Properties predicted by machine learning for known or invented materials (not calculations):

Calculations on Ba2CaAg2S4 (space group P212121) with ML-r²SCAN+rVV10 yield a mean lattice thermal conductivity with one isotope of each element at 300 K by the Boltzmann equation in r2SCAN of 0.84 W/(m K).
With ML-r2SCAN, we obtain for Au in dilute solid solution in bcc tantalum a heat of solution from its element of -0.37 eV.
With ML-r2SCAN, we obtain for Co$_{2}$Si/H-terminated diamond(001) an interface energy of 2.44 J/m².
Calculations on Y and As on each other's sites in YAsO4 (space group I41/amd) (charge: 0) with ML-r2SCAN yield an energy to exchange two nearby atoms of 6.58 eV.
Calculations on Hf$_{3}$Si$_{2}$ (110) (space group No. 127) with ML-r2SCAN yield a surface energy of 2.44 J/m².
With ML-r2SCAN, we obtain for the (111) surface of Mo2Ga3Sn (space group P4mm) a surface energy of 1.41 J/m².
Calculations on BH$_{3}$I$_{3}$Y (011) (space group No. 2) (from the bulk band edges) with ML-r²SCAN+rVV10 yield an ionization potential of 6.60 eV.
With ML-r²SCAN+rVV10 with HSE06 band edges, we obtain for P63/mmc NiSb(10-11) on P63mc ZnO(10-10) (remark: this method failed a lab check) an electron barrier of 0.16 eV.